ML-r2SCAN gives Ca3Zn2SnHgF14 (No. 173) a maximum effective transverse piezoelectric coefficient e_31,f of 0.81 C/m². ML-r2SCAN and HSE06 gives Gd3MnAlO7 (No. 173) a maximum effective transverse piezoelectric coefficient e_31,f of 0.60 C/m². ML-r2SCAN+U and HSE06 predicts that GdMo4O10 (No. 25) has a maximum effective transverse piezoelectric coefficient e_31,f of 0.79 C/m². ML-r2SCAN predicts that KLiGe2O5 (P21) has a maximum effective transverse piezoelectric coefficient e_31,f of 0.303 C/m².